These calculated values have been blurred a little, so none is exact

## monoclinic HfO2, Ca_Hf-Lu_Hf complex
approximate HSE06 results
remark: the host may rearrange around Ca_Hf–Lu_Hf(-1)
-1/-3 level, VBM-referenced: 2.44 eV